Surrogate-model predictions

We ran ML-HSE on Na on Ga's site next to interstitial Cl in β-Ga2O3 (space group C2/m) (remark: shallow levels aren't counted) and found that its E(-1/-2) - E_VBM is 3.67 eV.
We ran estimated HSE on interstitial Fe next to a Hf-site vacancy (Fe_i–V_Hf) in HfO2 (space group Pca21, No. 29) (remark: shallow levels aren't counted) and found that its E(0/-1) - E_VBM is 1.68 eV.